Surrogate-model predictions

| Compound | Method | Remark | Interfacial work of separation [J/m²] |
|---|---|---|---|
| Fm-3m ZrN(100) on Fm-3m PtSn2(110) | ML-estimated r²SCAN+rVV10 | - | 1.58 |
| CuInTe2(001)/Ba3In2O6(001) interface | ML-estimated r²SCAN+rVV10 | - | 0.67 |
| Cu(100)/TiSi(001) interface | ML-estimated r²SCAN+rVV10 | - | 2.9 |
| Ru(10-11)/cubic C(111) interface | ML-estimated r²SCAN+rVV10 | this method failed a lab check: work of separation | 5.64 |
| Li(110)/LiPd(0001) interface | ML-estimated r²SCAN+rVV10 | - | 2.54 |
| Cu(110)/AgInSe2(103) interface | ML-estimated r²SCAN+rVV10 | this method failed a lab check: work of separation | 1.69 |
| TaNi2(001)/YZn(110) interface | ML-estimated r²SCAN+rVV10 | - | 3.68 |
| VRh3(110)/NiSb(10-11) interface | ML-estimated r²SCAN+rVV10 | - | 3.85 |